ScTa2N2 (C2/c) by ML-DFT (r2SCAN) -> elastic modulus (E) 330 GPa
yttrium rhodium zinc silicide Y2Rh3ZnSi4 (No. 115) by ML-DFT (r2SCAN) -> smallest eigenvalue of the unscreened plasma frequency tensor 2.97 eV
Ti-Zn compound TiZn12 (No. 139), neutral missing titanium atom, Ti-rich growth conditions by ML-DFT (r2SCAN) -> total moment difference (final − initial) -0.01 Bohr magnetons
TaO2(100) (P42/mnm) on InGaN2(010) (Pmc21) [wurtzite (10-10)] by ML-r²SCAN+rVV10 with HSE06 band edges (remark: this method failed a lab check) -> Schottky barrier height for holes 1.93 eV